Estimates, from a fitted model

# ML-estimated thermal conductivity [W/(m K)]; ML-estimated Debye θ [kelvin]
Ba2Mg2ZrN4 2.21, 379
SiHg2Se4 0.62, 170
KAgTe 1.03, 172
Hf3Pd3Sn4 5.4, 260
AgBr0.75Cl0.25 0.65, 147
Co3Sn4 7.9, 317
Sm3Al5O12 8.3, 638
NaGaS2 3.50, 265
SrTbGaO4 [No. 139] 3.03, 472
SrMnS3 1.22, 302
Rb0.87Ag0.13InS2 0.88, 189
Nd2Gd4Ge6O21 1.98, 388
Sc0.09Al0.91N 12.1, 881
Cs5Zr2Br13 0.438, 124
Fe5RuBr14 1.24, 143
FeBi2Se4 1.15, 161
SrCaBiS3F 1.00, 257
Rb3Sr3Mn2F13 1.34, 314
KEuCd3Sb3 1.14, 155
Hf3Sb4Rh3 3.58, 282
CrSiS3 2.78, 337
B5NaO8 3.76, 509
LiGaMgF6 5.8, 508
Ag3TaS3.7Se0.3 0.64, 156
Zn0.33Fe0.67O 4.70, 461
CeCo4Sb12 2.86, 298
Ga0.2In0.8Te2Cu0.88Ag0.1 2.15, 196
EuPAsFe2 3.37, 289
AgBr0.8I0.2 0.318, 130
Mg2Ga2O2Se3 3.35, 282
thulium monophosphide (TmP) 9.8, 345
MgZn3Si4P8 11.7, 458